None of the values below was calculated or measured; each is a machine-learned estimate of what the named method would yield. Some random noise has been added.

For the complex formed when titanium at an interstitial site joins the SnV complex in Si (remark: all defects neutral), we find the surrogate HSE06 incremental interstitial binding energy to be about 2.1 eV.
Our surrogate HSE06 estimate of the binding energy (positive if they attract) (between neutral defects) for a complex of a substitutional Se dopant and a substitutional vanadium dopant in α-germanium is about 1.5 eV.
Note that the surrogate HSE06 E_bind for neutral pair from neutral constituents (positive means attraction) for a Na interstitial neighboring an As substitutional in diamond cubic Si (Fd-3m, cubic) is 0.0 eV.
Method: surrogate HSE06; property: binding energy of the added interstitial; structure: α-Ge containing platinum at an interstitial site attached to the vacancy-dopant cluster CV (remark: all defects neutral); value: 4.3 eV.
As for the (Br_Ge–N_Ge) defect complex in diamond-cubic germanium (Fd-3m, #227), the E_bind for neutral pair from neutral constituents (isolated defects minus complex) with surrogate HSE06 comes out at 2.3 eV.
The short answer is that the surrogate HSE06 binding energy (positive if they attract) (between neutral defects) for S on Ge's site next to S on Ge's site in diamond-cubic Ge (Fd-3m) is 2.2 eV.
Using surrogate HSE06, we find that the binding energy of the added interstitial for the palladium interstitial added to a vacancy whose nearest neighbours include three In in α-Ge (remark: all defects neutral) is about 1.9 eV.
Estimated E_bind (neutral defects, isolated defects minus complex) for a sodium substitutional neighboring an interstitial platinum atom (Na_Si–Ptᵢ) in diamond cubic Si (surrogate HSE06): 3.1 eV.
[surrogate HSE06] The total complex binding energy (summed formation energies of the neutral constituents minus that of the neutral cluster) for a cluster of three As and one Ga substituted next to a vacancy in Si-I is 6.5 eV.
Applied to the Na_i defect held at the Al2V complex in diamond cubic silicon (Fd-3m), surrogate HSE06 gives the trapping energy (energy released when the neutral cluster binds one more neutral interstitial) as 1.5 eV.
